Rough figures, taken from calculations and perturbed at random

When the lanthanum-tantalum pair (La_Hf–Ta_Hf) in m-HfO2 is calculated with approximate HSE06 hybrid DFT, the Eb for La_Hf[1-] + Ta_Hf[1-] -> (La_Hf-Ta_Hf)[2-] (energy cost of separating the pair) is -0.22 eV.